Compound & Functional & Remark & Electron injection barrier [eV] \\
\hline
interface between a-Zr0.7La0.3O1.85 and Si & ML-r²SCAN with hybrid band edges & a learned potential made the glass; this method failed a lab check & 1.47 \\
interface between a-B0.6Hf0.4O1.7 and 4H-SiC & ML-r²SCAN with hybrid band edges & a learned potential made the glass; this method failed a lab check & 1.82 \\